Learned estimates of DFT results for real and hypothetical materials.

With ML-RPBE, we obtain for the (001) facet of Rb$_{2}$Cr$_{4}$O$_{7}$ (P2$_{1}$/m) an O adsorption energy (RPBE) of 0.86 eV.
With ML-RPBE, we obtain for the (100) facet of Mg$_{4}$P$_{3}$Pt$_{8}$ (P$\bar{4}$2$_{1}$c) a H adsorption energy (RPBE) of -0.40 eV.
Calculations on the (10$\bar{1}$1) facet of CeNi$_{5}$ (P6/mmm) with an ML model of the study of adsorption in HSE06 (starting from r2SCAN's structures) yield a CO adsorption energy (HSE06) of -2.35 eV.
Calculations on the (100) surface of Ta3TiN4 (Pm-3m) with an ML model of the study of adsorption in HSE06+D4 (starting from r2SCAN's structures) yield an energy change on sulfur adsorption using the HSE06 hybrid functional with Grimme's D4 dispersion of -2.06 eV.
With ML-r2SCAN, we obtain for the (11$\bar{2}$1) facet of YPdIn (P$\bar{6}$2m) an E$_{ad}$ of H using r²SCAN of -0.61 eV.
With ML-RPBE, we obtain for the (001) facet of ZnGeSbPd$_{12}$Au (Pm) a H adsorption energy (RPBE) of -0.31 eV.
With an ML model of the study of adsorption in HSE06+D4 (starting from r2SCAN's structures), we obtain for the (11-1) facet of DyNi2B2 (dysprosium nickel boride) (C2/c) an energy change on sulfur adsorption using the HSE06 hybrid functional with Grimme's D4 dispersion of -2.89 eV.
Calculations on the (0 0 1) stannite Cu2HgSnTe4 surface with ML-RPBE yield a H adsorption energy (RPBE) of 1.07 eV.
Calculations on the (22-1) surface of SnSb2O7 (C2/c) with an ML model of the study of adsorption in HSE06 (starting from r2SCAN's structures) yield a hydrogen adsorption energy calculated with the HSE06 hybrid functional of -1.56 eV.
Calculations on the (110) facet of Ag$_{6}$InSb (P4/mmm) with ML-RPBE yield a C adsorption energy (RPBE) of 4.29 eV.
Calculations on the (021) facet of CoGeO (Cmcm) with ML-r2SCAN yield an E$_{ad}$ of H using r²SCAN of -0.19 eV.
Calculations on the (115) surface of TiPd15Al4 (P4/mmm) with ML-RPBE yield a C adsorption energy (RPBE) of 2.54 eV.
Calculations on the (001) surface of YNaO2 (P4/mmm) with ML-RPBE yield an OH adsorption energy (RPBE) of 1.18 eV.
With ML-RPBE, we obtain for the (10-1) surface of SnTa2O6 (P21/m) an O adsorption energy (RPBE) of 1.90 eV.
With ML-RPBE, we obtain for the (31-1) surface of BS2 (C2/m) a H adsorption energy (RPBE) of 0.81 eV.
With ML-RPBE, we obtain for the (11$\bar{2}$0) facet of SrAuAl (P$\bar{6}$m2) a CO adsorption energy (RPBE) of -0.75 eV.
Calculations on the (111) facet of MoNi$_{20}$Zn$_{2}$C$_{6}$ (F$\bar{4}$3m) with an ML model of the study of adsorption in HSE06+D4 (starting from r2SCAN's structures) yield an energy change on hydrogen adsorption using the HSE06 hybrid functional with Grimme's D4 dispersion of -0.92 eV.
With an ML model of the study of adsorption in HSE06+D4 (starting from r2SCAN's structures), we obtain for the (001) facet of Ca$_{2}$TiRu$_{3}$Ga$_{4}$ (P$\bar{4}$m2) an energy change on hydrogen adsorption using the HSE06 hybrid functional with Grimme's D4 dispersion of -0.60 eV.
With an ML model of the study of adsorption in HSE06+D4 (starting from r2SCAN's structures), we obtain for the (011) facet of NiOs (Pmma) an E$_{ads}$ of CO (HSE06+D4) of -2.42 eV.
With ML-RPBE, we obtain for the (11$\bar{2}$1) facet of LuPdPt (P$\bar{6}$2m) a C adsorption energy (RPBE) of 3.00 eV.
With an ML model of the study of adsorption in HSE06+D4 (starting from r2SCAN's structures), we obtain for the (131) facet of SrCa$_{5}$Te$_{6}$ (C2/m) an energy change on fluorine adsorption using the HSE06 hybrid functional with Grimme's D4 dispersion of 0.17 eV.
With ML-RPBE, we obtain for the (100) facet of Al$_{3}$Te$_{2}$As$_{5}$Se$_{13}$ (Cmc2$_{1}$) an OH adsorption energy (RPBE) of 0.88 eV.
Calculations on the (0001) facet of Y$_{5}$N$_{6}$ (P6$_{3}$/mcm) with ML-RPBE yield a H adsorption energy (RPBE) of -1.46 eV.
With an ML model of the study of adsorption in HSE06+D4 (starting from r2SCAN+rVV10's structures), we obtain for the (110) facet of SrZnTe$_{2}$ (I$\bar{4}$2d) an E$_{ads}$ of CO (HSE06+D4) of -0.44 eV.
With an ML model of the study of adsorption in HSE06 (starting from r2SCAN+rVV10's structures), we obtain for the (001) facet of RbSn$_{3}$As$_{3}$ (Pnma) a CO adsorption energy (HSE06) of -0.03 eV.
With an ML model of the study of adsorption in HSE06+D4 (starting from r2SCAN's structures), we obtain for the (001) facet of CaZr$_{2}$Co$_{2}$ (I4/mmm) an energy change on hydrogen adsorption using the HSE06 hybrid functional with Grimme's D4 dispersion of -0.88 eV.
Calculations on the (011) surface of Ir4GaGe3 (Pm) with ML-RPBE yield an O adsorption energy (RPBE) of 1.15 eV.
With ML-RPBE, we obtain for the (001) facet of W$_{6}$MoReSn$_{16}$ (Pmma) a CO adsorption energy (RPBE) of -1.35 eV.
With ML-r2SCAN, we obtain for the (110) facet of SrRh$_{2}$P$_{2}$ (I4/mmm) a r2SCAN-calculated adsorption energy E$_{ads}$ for NH$_{3}$ of -0.97 eV.
Calculations on the (010) surface of ScZr2Sb3 (Cmcm) with an ML model of the study of adsorption in HSE06+D4 (starting from r2SCAN's structures) yield an energy change on sulfur adsorption using the HSE06 hybrid functional with Grimme's D4 dispersion of -2.41 eV.
Calculations on the (111) facet of TaNbW$_{2}$ (Immm) with ML-r2SCAN yield an E$_{ad}$ of H using r²SCAN of -1.02 eV.
Calculations on the (102) surface of BiAl3P4 (I-42m) with ML-r2SCAN yield an E$_{ad}$ of F using r²SCAN of -1.22 eV.